Surrogate-model predictions

According to ML-estimated r2SCAN+rVV10, the YZn(100)/Al(100) interface has a work of separation (WoS) of 2.52 J m-2.
At the ML-estimated r2SCAN+rVV10 level, Fm-3m Ca(100) on P63/mmc PtSn(10-10) shows a work of separation (WoS) of 2.01 J m-2.
According to ML-estimated r2SCAN+rVV10, Fm-3m Ca(100) on P63/mmc Ru2B3(10-12) has a work of separation (WoS) of 2.68 J m-2.
At the ML-estimated r2SCAN+rVV10 level, the Ru<sub>2</sub>B<sub>3</sub>(10-11)/PdAs<sub>2</sub>(100) interface shows a work of separation (WoS) of 2.43 J m-2.
According to ML-estimated r2SCAN+rVV10, the BaSrTi<sub>2</sub>O<sub>6</sub>(100) [perovskite (110)]/Si<sub>3</sub>Ge(110) [diamond structure (100)] interface has a work of separation (WoS) of 1.38 J m-2.
According to ML-estimated r2SCAN+rVV10, Pbam Ru5Si3(100) on Fm-3m Ag(110) has a work of separation (WoS) of 2.62 J m-2.
According to ML-estimated r2SCAN+rVV10, Pm-3m ScRh3(111) on I4/mmm Li2CN2(101) (remark: this method failed a lab check: work of separation) has a work of separation (WoS) of 0.96 J m-2.
At the ML-estimated r2SCAN+rVV10 level, the VB(001)/SrTiO<sub>3</sub>(110) interface (remark: this method failed a lab check: work of separation) shows a work of separation (WoS) of 1.62 J m-2.
According to ML-estimated r2SCAN+rVV10, the Zr<sub>5</sub>Si<sub>3</sub>(10-10)/CaP(10-10) interface (remark: this method failed a lab check: work of separation) has a work of separation (WoS) of 3.13 J m-2.
According to ML-estimated r2SCAN+rVV10, P6/mmm LaCu2(10-11) on R-3m Bi2Se3(0001) (remark: this method failed a lab check: work of separation) has a work of separation (WoS) of 1.39 J m-2.
According to ML-estimated r2SCAN+rVV10, the Ir(110)/AuSn<sub>4</sub>(110) interface has a work of separation (WoS) of 3.49 J m-2.
According to ML-estimated r2SCAN+rVV10, P4/mmm MnGa(001) on I4/mcm AgAuF4(100) (remark: this method failed a lab check: work of separation) has a work of separation (WoS) of 3.98 J m-2.
According to ML-estimated r2SCAN+rVV10, the Mo(100)/Zr<sub>2</sub>Si(001) interface has a work of separation (WoS) of 4.51 J m-2.
At the ML-estimated r2SCAN+rVV10 level, the FePd(001)/Al(111) interface shows a work of separation (WoS) of 3.66 J m-2.
According to ML-estimated r2SCAN+rVV10, the BaSiN<sub>2</sub>(010)/InGaSb<sub>2</sub>(100) [zincblende (110)] interface has a work of separation (WoS) of 0.43 J m-2.
At the ML-estimated r2SCAN+rVV10 level, P6/mmm BaAg5(0001) on Fd-3m ScNi2(111) shows a work of separation (WoS) of 2.72 J m-2.